Surrogate-model predictions

Q: What does surrogate HSE06 give for an Y(Hf)-O(i) pair in monoclinic hafnium oxide (remark: shallow levels aren't counted)?
A: The (0/−1) level relative to the valence band maximum is 1.21 eV.